ML-DFT-r2SCAN gives a-Ge₃₀S₁₉Se₅₁ (remark: a learned potential made the glass) a static dielectric constant ε_0 of 7.30.

an ML model of a dielectric-dependent hybrid+SOC predicts that β-Al₀.₇₅In₀.₂₅GaO₃/β-Al₀.₅In₀.₂₅Ga₁.₂₅O₃ on β-AlGaO₃(010) (remark: this method failed a lab check) has a valence band discontinuity ΔE_v (positive if higher in β-Al₀.₇₅In₀.₂₅GaO₃) of -0.08 eV.

ML-DFT-r2SCAN predicts that Nb3Tc (Cmmm) has a shear modulus of 75 GPa.

ML-DFT-r2SCAN gives PtAl₂NbTaO₁₀ (P1̄, no. 2) a m_e* of 1.21 mₑ.

ML-r2SCAN+rVV10 predicts that C₁₅H₁₅BrO₃ (P1, no. 1) has an effective mass of a hole (m*_h) of 10.1 mₑ.

ML-DFT-r2SCAN gives amorphous Nb60Ti40 oxide (remark: a learned potential made the glass) a static dielectric constant ε_0 of 27.2.

ML-HSE06+SOC predicts that InGaAs (In fraction 0.9375)/ZnSTe (Te fraction 0.8125) on InP(001) (remark: this method failed a lab check) has a conduction band discontinuity ΔE_c (positive if higher in ZnS₀.₁₈₇₅Te₀.₈₁₂₅) of 1.28 eV.

ML-r2SCAN+rVV10 gives a-Al₀.₆La₀.₂₆Ti₀.₁₄O₁.₅₇ (remark: a learned potential made the glass) an E_form of -3.41 eV atom⁻¹.

ML-DFT-r2SCAN gives the Au₂Fe₃Nb₃(101) surface (I4mm, no. 107) a surface energy σ of 2.06 J/m^2.

ML-DFT-r2SCAN predicts that Cu₂BiP₂Pd (I4₁/amd, no. 141) has a bulk resistivity at room temperature of 25.3 μΩ cm.

ML-DFT-r2SCAN gives the Pt₂PbAs₂(101) surface (I4/mmm, no. 139) a surface energy σ of 0.51 J/m^2.

ML-r2SCAN+U predicts that the VZrO₄(010) surface (P2/c, no. 13) (from the bulk band edges) has an ionization energy of 6.46 eV.

ML-DFT-r2SCAN gives the IrYSi(100) surface (Pnma, no. 62) a surface energy σ of 1.75 J/m^2.

ML-r2SCAN+rVV10 gives the Mo₂Al₂GaY₃Se₁₃(0001) surface (P312, no. 149) an ionization energy of 5.67 eV.

ML-DFT-HSE06 predicts that Al_{Mg} in magnesium orthogermanate (Mg₂GeO₄) (Imma, no. 74) (remark: further charges may be stable) has an ε(+/0) − E_v of 4.91 eV.

ML-DD-RSH-CAM predicts that Ge_{As} in rhodium diarsenide (RhAs₂) (P2₁/c, no. 14) (remark: further charges may be stable) has an acceptor ionization energy (0/-) of 0.00 eV.

an ML model of a dielectric-dependent hybrid+SOC gives NaNbO₃/SrSnO₃ on PbZr₀.₇₅Sn₀.₂₅O₃(001) (remark: this method failed a lab check) a conduction band discontinuity ΔE_c (positive if higher in SrSnO₃) of 0.28 eV.

ML-DFT-r2SCAN predicts that Hf in dilute solid solution in alpha-aluminium has a heat of solution ΔH_sol from the pure element of -1.09 eV.

ML-r2SCAN and r2SCAN+rVV10 predicts that Cs2SCl6 (Fm-3m) has an optical dielectric constant of 3.53.

ML-DFT-r2SCAN predicts that the Y₂OC₂N₄(010) surface (C2/c, no. 15) (from the bulk band edges) has an ionization energy of 6.22 eV.

ML-r2SCAN+rVV10 predicts that amorphous Hf51Mg25In24 oxide (remark: a learned potential made the glass) has a mass per unit volume of 7.67 g/cm³.

ML-r2SCAN+rVV10 with HSE06 band edges gives I4/mcm Mo2B(101) on Pnnm CaBr2(110) (remark: this method failed a lab check) a barrier height Φ_Bn of 2.14 eV.

ML-r2SCAN with hybrid band edges gives a NbTaO₅ gate dielectric on Si₃Ge (remark: a learned potential made the glass; this method failed a lab check) a conduction band offset (NbTaO₅ relative to Si₃Ge) of 0.45 eV.

ML-DFT-r2SCAN gives Ti₂Mn₃Si₄Rh (I4/mmm, no. 139) (remark: without LO-TO splitting) an ω_max(Γ) of 464 cm-1.

ML-r2SCAN+D3 predicts that a-As₂₈Ge₁₃Se₅₉ (remark: a learned potential made the glass) has an estimated bandgap energy with band tails omitted of 1.76 eV.

ML-r2SCAN+rVV10 gives a film of body-centered tetragonal In (110) on tetragonal CaMoO₄ (001) (remark: this method failed a lab check) a work of separation of 0.34 J/m^2.

ML-r2SCAN+rVV10 with HSE06 band edges gives the Ru (101̄0)–single-layer HfS₂ interface (remark: this method failed a lab check) a barrier height Φ_Bn of 0.56 eV.

ML-r2SCAN+rVV10 with HSE06 band edges predicts that C15 ScNi₂ (110) on top of cubic IrP₃ (110) (remark: this method failed a lab check) has a barrier height Φ_Bn of 1.01 eV.

ML-DFT-r2SCAN gives Sn₂₄ScCa₇SrBa₇ (Cm, no. 8) an estimated VBM–CBM gap of 0.00 eV.

ML-DFT-r2SCAN predicts that Pd₄Sc₃Ge (P4/mmm, no. 123) has a shear modulus of 28.9 GPa.

ML-DFT-r2SCAN predicts that Ta₂₆CaC₂₇ (Fm3̄m, no. 225) has a plasma frequency of 5.91 eV.

ML-r2SCAN+rVV10 predicts that the NaF (001)/NiAl (110) interface (remark: this method failed a lab check) has a work of separation of 0.40 J/m^2.